Within ML-r2SCAN, Ca2CdS3 (P-3m1) is found to have an electronic dielectric permittivity ε_el (r2SCAN meta-GGA) of 5.34.

Lu2O2(SeO4) (I4_1/acd, tetragonal) was studied in ML-r2SCAN, where its electronic contribution to the dielectric constant equals 3.75.